a-La<sub>0.6</sub>Si<sub>0.4</sub>O<sub>1.7</sub> gate dielectric on GaSb by ML-r2SCAN with hybrid band edges (remark: a learned potential made the glass; this method failed a lab check) -> conduction-band offset ΔE<sub>c</sub> (La<sub>0.6</sub>Si<sub>0.4</sub>O<sub>1.7</sub> minus GaSb) 2.89 eV
a-B<sub>0.8</sub>Ba<sub>0.2</sub>O<sub>1.4</sub> gate dielectric on GaN by ML-r2SCAN with hybrid band edges (remark: a learned potential made the glass; this method failed a lab check) -> conduction-band offset ΔE<sub>c</sub> (B<sub>0.8</sub>Ba<sub>0.2</sub>O<sub>1.4</sub> minus GaN) 3.34 eV
a-Pr<sub>0.6</sub>Y<sub>0.4</sub>O<sub>1.29</sub>N<sub>0.14</sub> gate dielectric on 4H-SiC by ML-r2SCAN with hybrid band edges (remark: a learned potential made the glass; this method failed a lab check; 4f levels left out) -> conduction-band offset ΔE<sub>c</sub> (Pr<sub>0.6</sub>Y<sub>0.4</sub>O<sub>1.29</sub>N<sub>0.14</sub> minus 4H-SiC) -0.12 eV
a-Ga<sub>0.8</sub>Zr<sub>0.2</sub>O<sub>0.97</sub>N<sub>0.42</sub> gate dielectric on ML WS<sub>2</sub> by ML-r2SCAN with hybrid band edges (remark: a learned potential made the glass; this method failed a lab check) -> conduction-band offset ΔE<sub>c</sub> (Ga<sub>0.8</sub>Zr<sub>0.2</sub>O<sub>0.97</sub>N<sub>0.42</sub> minus WS<sub>2</sub>) 0.31 eV
a-Hf<sub>2</sub>La<sub>2</sub>O<sub>7</sub> gate dielectric on 4H-SiC by ML-r2SCAN with hybrid band edges (remark: a learned potential made the glass; this method failed a lab check) -> conduction-band offset ΔE<sub>c</sub> (Hf<sub>2</sub>La<sub>2</sub>O<sub>7</sub> minus 4H-SiC) 0.54 eV
a-Hf<sub>0.6</sub>Y<sub>0.4</sub>O<sub>1.54</sub>N<sub>0.17</sub> gate dielectric on 4H-SiC by ML-r2SCAN with hybrid band edges (remark: a learned potential made the glass; this method failed a lab check) -> conduction-band offset ΔE<sub>c</sub> (Hf<sub>0.6</sub>Y<sub>0.4</sub>O<sub>1.54</sub>N<sub>0.17</sub> minus 4H-SiC) 0.42 eV
amorphous Sm0.9Ta0.1O1.6 on monolayer WS2 by ML-r2SCAN with hybrid band edges (remark: a learned potential made the glass; this method failed a lab check; 4f levels left out) -> conduction-band offset ΔE<sub>c</sub> (Sm<sub>0.9</sub>Ta<sub>0.1</sub>O<sub>1.6</sub> minus WS<sub>2</sub>) 2.97 eV
a-PrYO<sub>3</sub> gate dielectric on ML WS<sub>2</sub> by ML-r2SCAN with hybrid band edges (remark: a learned potential made the glass; this method failed a lab check; 4f levels left out) -> conduction-band offset ΔE<sub>c</sub> (PrYO<sub>3</sub> minus WS<sub>2</sub>) 3.25 eV
a-Lu<sub>0.8</sub>Be<sub>0.2</sub>O<sub>1.4</sub> gate dielectric on GaN by ML-r2SCAN with hybrid band edges (remark: a learned potential made the glass; this method failed a lab check) -> conduction-band offset ΔE<sub>c</sub> (Lu<sub>0.8</sub>Be<sub>0.2</sub>O<sub>1.4</sub> minus GaN) 1.53 eV
a-Zr<sub>0.7</sub>Si<sub>0.3</sub>O<sub>1.45</sub>N<sub>0.36</sub> gate dielectric on InGaAs<sub>2</sub> by ML-r2SCAN with hybrid band edges (remark: a learned potential made the glass; this method failed a lab check) -> conduction-band offset ΔE<sub>c</sub> (Zr<sub>0.7</sub>Si<sub>0.3</sub>O<sub>1.45</sub>N<sub>0.36</sub> minus InGaAs<sub>2</sub>) 2.35 eV
a-Tm<sub>0.6</sub>Ta<sub>0.4</sub>O<sub>1.9</sub> gate dielectric on InGaAs<sub>2</sub> by ML-r2SCAN with hybrid band edges (remark: a learned potential made the glass; this method failed a lab check; 4f levels left out) -> conduction-band offset ΔE<sub>c</sub> (Tm<sub>0.6</sub>Ta<sub>0.4</sub>O<sub>1.9</sub> minus InGaAs<sub>2</sub>) 2.64 eV
a-Ge<sub>0.8</sub>Sc<sub>0.2</sub>O<sub>1.63</sub>N<sub>0.18</sub> gate dielectric on ML WSe<sub>2</sub> by ML-r2SCAN with hybrid band edges (remark: a learned potential made the glass; this method failed a lab check) -> conduction-band offset ΔE<sub>c</sub> (Ge<sub>0.8</sub>Sc<sub>0.2</sub>O<sub>1.63</sub>N<sub>0.18</sub> minus WSe<sub>2</sub>) 0.05 eV
amorphous BScO3 on Ge by ML-r2SCAN with hybrid band edges (remark: a learned potential made the glass; this method failed a lab check) -> conduction-band offset ΔE<sub>c</sub> (BScO<sub>3</sub> minus Ge) 3.41 eV
a-Ti<sub>0.5</sub>Y<sub>0.5</sub>O<sub>1.27</sub>N<sub>0.32</sub> gate dielectric on 4H-SiC by ML-r2SCAN with hybrid band edges (remark: a learned potential made the glass; this method failed a lab check) -> conduction-band offset ΔE<sub>c</sub> (Ti<sub>0.5</sub>Y<sub>0.5</sub>O<sub>1.27</sub>N<sub>0.32</sub> minus 4H-SiC) -0.46 eV
a-B<sub>0.8</sub>Ba<sub>0.2</sub>O<sub>1.4</sub> gate dielectric on SiGe by ML-r2SCAN with hybrid band edges (remark: a learned potential made the glass; this method failed a lab check) -> conduction-band offset ΔE<sub>c</sub> (B<sub>0.8</sub>Ba<sub>0.2</sub>O<sub>1.4</sub> minus SiGe) 3.03 eV
a-Si<sub>0.6</sub>Ti<sub>0.4</sub>O<sub>2</sub> gate dielectric on Ga<sub>2</sub>AsP by ML-r2SCAN with hybrid band edges (remark: a learned potential made the glass; this method failed a lab check) -> conduction-band offset ΔE<sub>c</sub> (Si<sub>0.6</sub>Ti<sub>0.4</sub>O<sub>2</sub> minus Ga<sub>2</sub>AsP) 1.25 eV
amorphous Ta0.6Ge0.4O2.3 on InGaAs2 by ML-r2SCAN with hybrid band edges (remark: a learned potential made the glass; this method failed a lab check) -> conduction-band offset ΔE<sub>c</sub> (Ta<sub>0.6</sub>Ge<sub>0.4</sub>O<sub>2.3</sub> minus InGaAs<sub>2</sub>) 2.25 eV
amorphous BaSiO3 on Si by ML-r2SCAN with hybrid band edges (remark: a learned potential made the glass; this method failed a lab check) -> conduction-band offset ΔE<sub>c</sub> (BaSiO<sub>3</sub> minus Si) 1.97 eV
a-HfZrO<sub>4</sub> gate dielectric on Ge by ML-r2SCAN with hybrid band edges (remark: a learned potential made the glass; this method failed a lab check) -> conduction-band offset ΔE<sub>c</sub> (HfZrO<sub>4</sub> minus Ge) 2.37 eV
a-Al<sub>0.6</sub>Si<sub>0.4</sub>O<sub>1.7</sub> gate dielectric on 4H-SiC by ML-r2SCAN with hybrid band edges (remark: a learned potential made the glass; this method failed a lab check) -> conduction-band offset ΔE<sub>c</sub> (Al<sub>0.6</sub>Si<sub>0.4</sub>O<sub>1.7</sub> minus 4H-SiC) 1.69 eV
a-Si<sub>0.9</sub>Al<sub>0.1</sub>O<sub>1.95</sub> gate dielectric on AlGaAs<sub>2</sub> by ML-r2SCAN with hybrid band edges (remark: a learned potential made the glass; this method failed a lab check) -> conduction-band offset ΔE<sub>c</sub> (Si<sub>0.9</sub>Al<sub>0.1</sub>O<sub>1.95</sub> minus AlGaAs<sub>2</sub>) 2.91 eV
a-Sc<sub>0.6</sub>Nd<sub>0.4</sub>O<sub>1.5</sub> gate dielectric on Ge<sub>7</sub>Sn by ML-r2SCAN with hybrid band edges (remark: a learned potential made the glass; this method failed a lab check; 4f levels left out) -> conduction-band offset ΔE<sub>c</sub> (Sc<sub>0.6</sub>Nd<sub>0.4</sub>O<sub>1.5</sub> minus Ge<sub>7</sub>Sn) 3.12 eV
a-Ta<sub>0.8</sub>Si<sub>0.2</sub>O<sub>2.06</sub>N<sub>0.23</sub> gate dielectric on SiGe<sub>3</sub> by ML-r2SCAN with hybrid band edges (remark: a learned potential made the glass; this method failed a lab check) -> conduction-band offset ΔE<sub>c</sub> (Ta<sub>0.8</sub>Si<sub>0.2</sub>O<sub>2.06</sub>N<sub>0.23</sub> minus SiGe<sub>3</sub>) 1.19 eV
a-Hf<sub>0.9</sub>Sc<sub>0.1</sub>O<sub>1.95</sub> gate dielectric on InAlAs<sub>2</sub> by ML-r2SCAN with hybrid band edges (remark: a learned potential made the glass; this method failed a lab check) -> conduction-band offset ΔE<sub>c</sub> (Hf<sub>0.9</sub>Sc<sub>0.1</sub>O<sub>1.95</sub> minus InAlAs<sub>2</sub>) 1.86 eV
a-B<sub>0.6</sub>Tm<sub>0.4</sub>O<sub>1.5</sub> gate dielectric on ML WS<sub>2</sub> by ML-r2SCAN with hybrid band edges (remark: a learned potential made the glass; this method failed a lab check; 4f levels left out) -> conduction-band offset ΔE<sub>c</sub> (B<sub>0.6</sub>Tm<sub>0.4</sub>O<sub>1.5</sub> minus WS<sub>2</sub>) 2.74 eV
a-Hf<sub>0.6</sub>Sm<sub>0.4</sub>O<sub>1.8</sub> gate dielectric on ML MoS<sub>2</sub> by ML-r2SCAN with hybrid band edges (remark: a learned potential made the glass; this method failed a lab check; 4f levels left out) -> conduction-band offset ΔE<sub>c</sub> (Hf<sub>0.6</sub>Sm<sub>0.4</sub>O<sub>1.8</sub> minus MoS<sub>2</sub>) 3.03 eV
a-ErO₀.₉₁N₀.₃₉–InGaAs₂ interface by ML-r2SCAN with hybrid band edges (remark: a learned potential made the glass; this method failed a lab check; 4f levels left out) -> conduction-band offset ΔE<sub>c</sub> (Er<sub>1</sub>O<sub>0.91</sub>N<sub>0.39</sub> minus InGaAs<sub>2</sub>) 1.97 eV
a-Al<sub>0.6</sub>Er<sub>0.4</sub>O<sub>1.5</sub> gate dielectric on SiGe by ML-r2SCAN with hybrid band edges (remark: a learned potential made the glass; this method failed a lab check; 4f levels left out) -> conduction-band offset ΔE<sub>c</sub> (Al<sub>0.6</sub>Er<sub>0.4</sub>O<sub>1.5</sub> minus SiGe) 2.21 eV
a-Al<sub>0.8</sub>Ge<sub>0.2</sub>O<sub>1.16</sub>N<sub>0.29</sub> gate dielectric on 4H-SiC by ML-r2SCAN with hybrid band edges (remark: a learned potential made the glass; this method failed a lab check) -> conduction-band offset ΔE<sub>c</sub> (Al<sub>0.8</sub>Ge<sub>0.2</sub>O<sub>1.16</sub>N<sub>0.29</sub> minus 4H-SiC) 0.38 eV
a-Ba<sub>0.6</sub>La<sub>0.4</sub>O<sub>1.2</sub> gate dielectric on GaN by ML-r2SCAN with hybrid band edges (remark: a learned potential made the glass; this method failed a lab check) -> conduction-band offset ΔE<sub>c</sub> (Ba<sub>0.6</sub>La<sub>0.4</sub>O<sub>1.2</sub> minus GaN) 1.09 eV
a-Nb<sub>0.6</sub>Si<sub>0.4</sub>O<sub>1.4</sub>N<sub>0.6</sub> gate dielectric on 4H-SiC by ML-r2SCAN with hybrid band edges (remark: a learned potential made the glass; this method failed a lab check) -> conduction-band offset ΔE<sub>c</sub> (Nb<sub>0.6</sub>Si<sub>0.4</sub>O<sub>1.4</sub>N<sub>0.6</sub> minus 4H-SiC) -0.15 eV
a-LaTaO<sub>4</sub> gate dielectric on InSb by ML-r2SCAN with hybrid band edges (remark: a learned potential made the glass; this method failed a lab check) -> conduction-band offset ΔE<sub>c</sub> (LaTaO<sub>4</sub> minus InSb) 3.04 eV